trigonal SnSe2 (0001) grown on cubic GeTe (111)
functional: ML-r2SCAN+rVV10
shortest interfacial contact distance: 2.73 Å